Provenance: each value below was estimated by a machine-learned model emulating the named method, and none was calculated or measured. Some random noise has been added.

With the surrogate HSE06 functional, the pair binding strength (energy by which the neutral pair lies below its separate neutral constituents) for an interstitial Ni atom paired with one B atom in an interstitial position at nearest-neighbour distance in quartz-type GeO2 works out to 1.01 eV.
The surrogate HSE06 data give the binding energy for the first-neighbour pair formed by one Mg atom in place of a host Ge atom and the W_Ge substitutional defect in GeO2 (P42/mnm) (remark: all defects neutral) as 2.5 eV.
At the surrogate HSE06 level, the binding energy (neutral pair relative to its separate neutral parts, positive if bound) for the 1NN complex of Fe occupying one Cd site with S at a site normally held by Te in zinc-blende CdTe is 0.8 eV.
Modelling the nearest-neighbour pair of an interstitial Pt atom and Sn at a site normally held by Si in orthorhombic Si2N2O with surrogate HSE06, one finds that the association energy (energy released on pairing, with all species neutral) is 1.5 eV.
This section concerns monolayer MoSe2 with As at a site normally held by Se sitting right next to a single Ni adatom (remark: all defects neutral), whose binding energy in surrogate HSE06 is about 2.01 eV.
Density functional theory with surrogate HSE06 puts the binding energy (drop in energy from two distant neutral defects to one neutral pair) for Si substituting for Sb and one P atom in place of a host Ga atom in adjacent positions in the GaSb lattice at 1.1 eV.
The surrogate HSE06 result for the association energy (energy released on pairing, with all species neutral) of a complex of a single Pt interstitial and one Ta atom in place of a host Hf atom at nearest-neighbour separation in HfSiO4 (I41/amd) is 1.0 eV.
We report the surrogate HSE06 binding energy (drop in energy from two distant neutral defects to one neutral pair) for one Ag atom in place of a host In atom paired with substitutional As on the O site at nearest-neighbour distance in In2O3 as 1.6 eV.
The surrogate HSE06 prediction for the defect-pair binding energy of an interstitial O atom immediately neighbouring an extra Au atom between lattice sites in bulk hexagonal BN (remark: all defects neutral) is 1.6 eV.
According to surrogate HSE06, the binding energy (energy released when two neutral defects form a neutral pair) for an interstitial Cr atom and Ag at an interstitial site side by side in polar orthorhombic HfO2 equals 0.1 eV.
In the surrogate HSE06 description of a single Ta interstitial as a nearest neighbour of a single vanadium interstitial in bulk 2H-WS2, the neutral-pair binding energy (positive when the pair is more stable than its separate neutral parts) is 1.1 eV.
For reference, the surrogate HSE06 binding energy (drop in energy from two distant neutral defects to one neutral pair) for the 1NN complex of H at an interstitial site with Hf on the In sublattice in InGaAs2 is about 1.1 eV.
Within the surrogate HSE06 approximation, the defect-pair binding energy (all species neutral, positive for attraction) for the nearest-neighbour pair of Si occupying one Cd site and a vacant Te site in zinc-blende CdTe takes the value 1.2 eV.
